Estimates for ideal, clean interfaces

We ran ML-r2SCAN+rVV10 on Cmc21 Ag5SbS4(110) covered by Cmcm YSi(111) (remark: this method failed a lab check: work of separation) and found that its ideal work of separation is 1.53 J/m².
When Pnma TlAgTe(100) on R-3 MgPdF6(01-12) is calculated with ML-r2SCAN+rVV10, the ideal work of separation is 0.81 J/m².